Surrogate-model predictions for possibly hypothetical materials (not calculations):

ML-HSE06 hybrid DFT run on (131) orthorhombic CaTi2O4 surface in Cmcm, from the bulk band edges finished: ionization energy = 3.03 eV
ML-r2SCAN meta-GGA run on (20-1) monoclinic RaIn4Se7 surface in C2/c, from the bulk band edges finished: ionization energy = 5.67 eV
ML-HSE06 hybrid DFT run on (11-20) trigonal Sr2H3I surface in P-3m1, from the bulk band edges finished: ionization energy = 4.26 eV
ML-r2SCAN meta-GGA run on Cs4Tl4B18Te9Se9 in P21/m, (101) surface, from the bulk band edges finished: ionization energy = 4.52 eV
ML-r2SCAN meta-GGA run on KBe2GaS4 in I-42m, (101) surface, from the bulk band edges finished: ionization energy = 5.47 eV
ML-HSE06 hybrid DFT run on (110) monoclinic YBiHf2O7 surface in Cc, from the bulk band edges finished: ionization energy = 6.77 eV
ML-HSE06 hybrid DFT run on (001) monoclinic CaHf(AsO4)2 surface in C2/m, from the bulk band edges finished: ionization energy = 6.61 eV
ML-r2SCAN meta-GGA run on (100) orthorhombic HgZn2S3 surface in Fdd2, from the bulk band edges finished: ionization energy = 6.09 eV